Surrogate-model predictions

crystal	space group	system	theory	remark	result
low quartz (silicon(IV) oxide)	-	Cu in an interstitial position complexed with H in an interstitial position (Cu_i–H_i)	estimated HSE06	shallow levels aren't counted	(3+/2+) defect level above the top of the valence band 0.67 eV
rhombohedral LaAlO3	R-3c	W on La's site next to interstitial Be	ML-estimated HSE06	shallow levels aren't counted	(2+/+) defect level above the top of the valence band 3.99 eV
4H-carborundum	-	W substitutional on Si complexed with H in an interstitial position (W_Si–H_i)	estimated HSE06	shallow levels aren't counted	(+/0) defect level above the top of the valence band 1.67 eV
InP (indium monophosphide)	-	diffusion of interstitial Pt, net charge 0	ML-predicted HSE06	-	migration barrier 0.74 eV